Within ML-r2SCAN+rVV10 with HSE06 band edges, Pa-3 MgTe2(100) on P-421m AgYTe2(001) is found to have a conduction band offset of MgTe2 with respect to AgYTe2 of 0.0 eV.